Compound	Method	Minimum interfacial distance [angstrom]
Hf(0001)/CoSi2(110)	ML-r²SCAN+rVV10	2.5
KN3(100)/InGaN2(100) [wurtzite (11-20)]	ML-r²SCAN+rVV10	2.2